Estimated by a model fitted to DFT

formula	method	remark	work of separation [J/m²]
SiO$_{2}$(001) [I$\bar{4}$2d]/monoclinic BiVO$_{4}$(010)	estimated r²SCAN+rVV10	-	2.15
Pm-3m FeNi3(111) on R-3c RhF3(0001)	estimated r²SCAN+rVV10	this method failed a lab check: work of separation	2.21
bcc W(110)/TeO$_{3}$(01$\bar{1}$2)	estimated r²SCAN+rVV10	this method failed a lab check: work of separation	6.68
Pm-3m NdZn(100) on Pm-3m FeNi3(100)	estimated r²SCAN+rVV10	-	4.18
TbZn(110)/NiAs(10$\bar{1}$0)	estimated r²SCAN+rVV10	-	2.64
MoP(10$\bar{1}$0)/Bi$_{2}$Ru$_{2}$O$_{7}$(100)	estimated r²SCAN+rVV10	-	1.31
Cu$_{3}$Au(110)/B$_{6}$P(10$\bar{1}$1)	estimated r²SCAN+rVV10	this method failed a lab check: work of separation	3.06
K$_{2}$SnCl$_{6}$(100)/LiC(011)	estimated r²SCAN+rVV10	-	0.23
Pm-3m NdZn(110) on Ibam Ti6Ge5(110)	estimated r²SCAN+rVV10	-	2.52
CdSnP$_{2}$(110)/YPtSb(110)	estimated r²SCAN+rVV10	-	1.42
Ti$_{2}$GaN(0001)/SiO$_{2}$(001) [I$\bar{4}$2d]	estimated r²SCAN+rVV10	this method failed a lab check: work of separation	3.02
TiO$_{2}$(110) [P4$_{2}$/mnm]/LiNbO$_{2}$(0001)	estimated r²SCAN+rVV10	-	1.12
ScAl$_{3}$(100)/ZnSnAs$_{2}$(110)	estimated r²SCAN+rVV10	this method failed a lab check: work of separation	1.37
Pm-3m ScPt3(111) on Cmcm YGe3(010)	estimated r²SCAN+rVV10	-	3.34
R-3c RhF3(0001) on Pnnm CaBr2(110)	estimated r²SCAN+rVV10	-	1.79
I4/m Nb21S8(110) on C2/c Cu6Sn5(001)	estimated r²SCAN+rVV10	-	3.58
Fdd2 Y3Ge5(010) on Fm-3m ErAs(100)	estimated r²SCAN+rVV10	-	1.16
Fm-3m Ir2P(100) on I41/amd SrCu2O2(100)	estimated r²SCAN+rVV10	this method failed a lab check: work of separation	2.12
AlP(100)/KNbO$_{3}$(100)	estimated r²SCAN+rVV10	-	1.07
P63/mmc MnAs(10-10) on P21/m ZrTe3(001)	estimated r²SCAN+rVV10	-	0.46
Ni(110)/Ta$_{2}$Si(101)	estimated r²SCAN+rVV10	-	4.6
NiAl(110)/InVO$_{4}$(010)	estimated r²SCAN+rVV10	this method failed a lab check: work of separation	1.35
Pm-3m NiAl(110) on Pnma NdRhO3(001)	estimated r²SCAN+rVV10	this method failed a lab check: work of separation	2.78
WC(11$\bar{2}$0)/YPt$_{3}$(111)	estimated r²SCAN+rVV10	-	4.74
YH$_{2}$(111)/CdCl$_{2}$(0001)	estimated r²SCAN+rVV10	this method failed a lab check: work of separation	0.61
AuZn(100)/IrGe$_{4}$(10$\bar{1}$1)	estimated r²SCAN+rVV10	-	2.08
rhombohedral GeTe(11$\bar{2}$0)/MgRh$_{2}$O$_{4}$(110)	estimated r²SCAN+rVV10	-	1.86
Fe$_{3}$C(110)/Mo$_{2}$N(101)	estimated r²SCAN+rVV10	-	4.59
As$_{2}$Se$_{3}$(010)/TiNiSn(110)	estimated r²SCAN+rVV10	-	1.73
Pnma CsPbBr3(010) on P4/nmm LaCuOSe(100)	estimated r²SCAN+rVV10	-	0.67
Ru(0001)/Nb$_{2}$C(01$\bar{1}$1) (anti-CdI2 structure) interface	estimated r²SCAN+rVV10	this method has passed no lab check, and failed one on pairs that react	4.81
Sr$_{4}$P$_{2}$O(101)/KCl(100)	estimated r²SCAN+rVV10	-	0.47